Q: What does ML-DFT-r2SCAN give for SrLaInO4 (space group P2/m)?
A: The static relative permittivity is 19.

Q: What does ML-r²SCAN and HSE06 give for ordered Th2MgTe2.5S2.5 (space group Fmm2)?
A: The static relative permittivity is 19.

Task: estimate the ML-r²SCAN+U result for Cs2Ni2W3O12 (space group C2/m).
Answer: static relative permittivity 8

Q: What does ML-DFT-r2SCAN give for Ca3HoAlO6 (space group Fmmm)?
A: The static relative permittivity is 19.

Q: What does ML-r²SCAN and r²SCAN+rVV10 give for GeOTe (space group P2_1)?
A: The static relative permittivity is 10.

Task: estimate the ML-DFT-r2SCAN result for double perovskite lanthanum magnesium titanate.
Answer: static relative permittivity 31

Task: estimate the ML-r²SCAN+U+rVV10 and HSE06 result for Na2WCl6 (space group C2/m).
Answer: static relative permittivity 5.9

Task: estimate the ML-DFT-r2SCAN result for BaSrV2O7 (space group Cm).
Answer: static relative permittivity 11